# A fitted model's guesses for possibly hypothetical materials (not simulated directly)

ML-r2SCAN+rVV10 with HSE06 band edges predicts that a Si3Ge(210) [diamond structure (310)]/Sr2Nb2O7(010) stack has a valence offset (film less substrate) of 3.60 eV.
ML-r2SCAN, quasi-harmonic to first order predicts that Er2GeO4Se (No. 70) has a mean linear thermal expansion at 300 K by r2SCAN of 8.0 10⁻⁶/K.
ML-r2SCAN with HSE06 band edges gives a TaC/GaN(0001) Schottky junction (remark: this method failed a lab check) an electron barrier of 1.08 eV.
ML-r2SCAN gives the (131) surface of BaSr2Ge (Cmcm) a surface energy of 0.43 J/m².
ML-r2SCAN predicts that the a-SiO2/a-HfO2 interface with Ti–Tb oxide interlayer (cation ratio 75:25) (remark: a learned potential made the glass; this method failed a lab check; the HfO2 is largely crystalline) has a threshold shift of -0.130 V.
ML-r2SCAN+rVV10 predicts that BaGa2GeS6 (No. 12) has a mean lattice thermal conductivity with one isotope of each element at 300 K by the Boltzmann equation in r2SCAN of 1.18 W/(m K).
ML-r2SCAN+rVV10 with HSE06 band edges predicts that a vacancy on the zinc sublattice (V_{Zn}) in Zn3Cu4Sn2Se10 (No. 121) (in the growth that favours it most) (remark: further charges may be stable) has a formation energy with Fermi level in mid gap of 1.03 eV.
ML-r2SCAN gives Na3LiBi3SbSe8 (No. 14) an electronic permittivity of 10.6.
ML-r2SCAN with HSE06 band edges gives a Sc5Si3/O-terminated diamond(100) Schottky junction (remark: this method failed a lab check) an electron barrier of 3.24 eV.
ML-r2SCAN+rVV10 with HSE06 band edges gives a TeO3(01-12)/HfGeO4(001) stack a valence offset (film less substrate) of -0.65 eV.
ML-r2SCAN predicts that Ba2Pd6BSb (No. 67) has a bulk modulus of 86 GPa.
ML-HSE06 gives a zinc dopant on a tin site (Zn_{Sn}) in SnSi3O8 (No. 71) (remark: further charges may be stable) a transition level above valence band (+1/0) of 0.17 eV.
ML-r2SCAN predicts that Cr2Si9C9P4 (No. 160) has a mean electron mass of 0.68 electron masses.
ML-r2SCAN predicts that Sr2VN3 (No. 15) has an electronic permittivity of 6.16.
ML-r2SCAN predicts that the Ca impurity in Mo at T = 900 K has a free energy of segregation to grain boundaries of -1.43 eV.
ML-r2SCAN+rVV10 with HSE06 band edges gives P-62m TaN(10-10) on P63mc ScN(10-10) (remark: this method failed a lab check) an electron barrier of 1.06 eV.
ML-r2SCAN predicts that Sr2Fe2Sn5AsPd4 (No. 63) has a predicted band gap of 0.00 eV.
ML-r2SCAN+rVV10 with HSE06 band edges gives P63/mmc Co(0001) on F-43m GaP(110) (remark: this method failed a lab check) an electron barrier of 1.01 eV.
ML-r2SCAN on a learned potential's paths gives migration of the cesium vacancy in CsAlSe2 (No. 122) (ion charge: 1, path: the easiest) a migration barrier of 0.41 eV.
ML-r2SCAN+rVV10 predicts that KIrHF6 (No. 1) has a predicted band gap of 0.65 eV.
ML-r2SCAN+rVV10 gives Ba5Cd2Sn2Te10S (No. 2) a hole mass of 0.91 m_e.
ML-PBEsol+SOC gives MgRhIr2 (No. 44) a resistivity at 300 K of 11.6 μΩ cm.
ML-r2SCAN predicts that Ba3TbBeB4RuO14 (No. 14) (remark: without LO-TO splitting) has a top optical phonon of 1341 cm⁻¹.
ML-r2SCAN+rVV10 with HSE06 band edges predicts that P-3m1 PdTe2(0001) on P63/mmc InGaO3(0001) (remark: this method failed a lab check) has an electron barrier of 0.21 eV.
ML-HSE06 predicts that Cu3AsTe4 (No. 215) has an energy of formation of -0.08 eV per atom.
ML-r2SCAN with HSE06's shift predicts that a-Y-Si-O (cation ratio Y:Si = 55:45) (remark: a learned potential made the glass; this method failed a lab check) has a predicted Tauc gap of 6.16 eV.
ML-r2SCAN+U and HSE06 predicts that Mg2MoO4 (No. 91) has a static permittivity of 10.1.
ML-DD-RSH-CAM predicts that a vacancy on the oxygen sublattice (V_{O}) in ZrMoO5 (No. 14) (remark: further charges may be stable) has a transition level above valence band (+1/0) of 4.99 eV.
ML-r2SCAN+rVV10 predicts that the CsH(100)/rhombohedral MoS2(0001) interface (remark: this method failed a lab check) has a work of separation of 0.29 J/m².
an ML model of a calculation of effective masses (r2SCAN on HSE06's structure, without spin-orbit coupling) predicts that Rb2SiF6 (No. 225) has a mean hole mass of 16.9 mₑ.
ML-r2SCAN+rVV10 with HSE06 band edges gives a Bi2OS2(001)/Zn2PN3(100) stack a valence offset (film less substrate) of 0.42 eV.
ML-r2SCAN gives a dilute Co dopant in Zr (No. 194) a heat of solution from its element of 1.00 eV.